Estimated by a model fitted to DFT

With ML-estimated r²SCAN+rVV10, we obtain for the Pb(111)–polar orthorhombic hafnia-structured ZrO$_2$(210) interface (remark: this method failed a lab check: a work of adhesion's change between two substrates) an interfacial work of separation of 0.6 J/m2.
With ML-estimated r²SCAN+rVV10, we obtain for an ErMg(100)/HfC(100) junction an interfacial work of separation of 2.35 J/m2.
Calculations on a Hf$_3$AlN(010)/ZrB$_2$(10$\bar{1}$1) junction with ML-estimated r²SCAN+rVV10 yield an interfacial work of separation of 4.57 J/m2.
Calculations on a ZnGeO$_3$(0001)/MgNb$_2$O$_6$(100) junction with ML-estimated r²SCAN+rVV10 yield an interfacial work of separation of 1.61 J/m2.